ML-r²SCAN predicts that CoNiNb amorphous alloy (atomic ratio Co:Ni:Nb = 75:14:11) (remark: a learned potential made the glass) has a volumetric mass density of 8.9 g/cm³.
ML-r²SCAN+rVV10 predicts that a-In–Y–Ga–O (34.8 at.% In, 2.8 at.% Y, 2.4 at.% Ga and 60 at.% O) (remark: a learned potential made the glass) has a volumetric mass density of 6.7 g/cm³.
ML-r²SCAN+rVV10 gives a-W–Zn–Al–Si–O (14.7 at.% W, 8 at.% Zn, 5.8 at.% Al, 3.5 at.% Si and 67.9 at.% O) (remark: a learned potential made the glass) a volumetric mass density of 5.1 g/cm³.
ML-r²SCAN+rVV10 predicts that a-Al–Ta–Si–O–N (23 at.% Al, 10.5 at.% Ta, 6.9 at.% Si, 29.8 at.% O and 29.8 at.% N) (remark: a learned potential made the glass) has a volumetric mass density of 5.2 g/cm³.
ML-r²SCAN+rVV10 gives amorphous Zr61Ga32Ba7 oxide (remark: a learned potential made the glass) a volumetric mass density of 5.3 g/cm³.
ML-r²SCAN+rVV10 gives a-GeTeSe (atomic ratio Ge:Te:Se = 33:26:41) (remark: a learned potential made the glass) a volumetric mass density of 4.7 g/cm³.
ML-r²SCAN gives CoFePC amorphous alloy (atomic ratio Co:Fe:P:C = 55:25:17:3) (remark: a learned potential made the glass) a volumetric mass density of 7.8 g/cm³.
ML-r²SCAN+rVV10 gives amorphous Ti43Nb20Sr20Ta17 oxide (remark: a learned potential made the glass) a volumetric mass density of 5.0 g/cm³.
ML-r²SCAN+rVV10 predicts that a-Ta–Si–O–N (26.8 at.% Ta, 7.6 at.% Si, 32.8 at.% O and 32.8 at.% N) (remark: a learned potential made the glass) has a volumetric mass density of 7.8 g/cm³.
ML-r²SCAN gives CaZrLa amorphous alloy (atomic ratio Ca:Zr:La = 41:33:26) (remark: a learned potential made the glass) a volumetric mass density of 3.9 g/cm³.
ML-r²SCAN+rVV10 gives amorphous Hf67Si33 oxynitride with 36% N (remark: a learned potential made the glass) a volumetric mass density of 7.7 g/cm³.
ML-r²SCAN+rVV10 gives amorphous Zr7As93 (remark: a learned potential made the glass) a volumetric mass density of 4.9 g/cm³.
ML-r²SCAN gives FeMo amorphous alloy (atomic ratio Fe:Mo = 65:35) (remark: a learned potential made the glass) a volumetric mass density of 8.7 g/cm³.
ML-r²SCAN+rVV10 predicts that a-Si–Nb–O (29.5 at.% Si, 3.3 at.% Nb and 67.2 at.% O) (remark: a learned potential made the glass) has a volumetric mass density of 2.4 g/cm³.
ML-r²SCAN+rVV10 predicts that amorphous Al59Y19Si15Te7 oxide (remark: a learned potential made the glass) has a volumetric mass density of 3.7 g/cm³.
ML-r²SCAN+rVV10 predicts that a-Sn–Zn–Ge–O (25.4 at.% Sn, 6 at.% Zn, 3.9 at.% Ge and 64.7 at.% O) (remark: a learned potential made the glass) has a volumetric mass density of 6.3 g/cm³.